Estimated by a model fitted to DFT

[ML-predicted r2SCAN+rVV10] C2/m Ti8Se3(20-1) on Fm-3m Co2MnSi(110): ideal work of separation = 3.8 J/m^2
[ML-predicted r2SCAN+rVV10] HoTl (111)/HfB₂ (112̄0) junction: ideal work of separation = 3.1 J/m^2
[ML-predicted r2SCAN+rVV10] cubic GaN (110)/SrSe (100) junction: ideal work of separation = 0.7 J/m^2
[ML-predicted r2SCAN+rVV10] Ta₂GaC (0001)/Ba₂NF (0001) junction (remark: this method failed a lab check: work of separation): ideal work of separation = 1.3 J/m^2
[ML-predicted r2SCAN+rVV10] R-3m CaCN2(01-12) on I4/mmm Ca2ZnN2(001): ideal work of separation = 0.9 J/m^2
[ML-predicted r2SCAN+rVV10] Re (101̄0)/FePt (001) junction: ideal work of separation = 5.3 J/m^2
[ML-predicted r2SCAN+rVV10] P-3m1 Zr5Te6(11-20) on P6/mmm ThNi2(0001): ideal work of separation = 2.9 J/m^2
[ML-predicted r2SCAN+rVV10] ZnO (101̄0)/cubic ZnS (100) junction: ideal work of separation = 1.2 J/m^2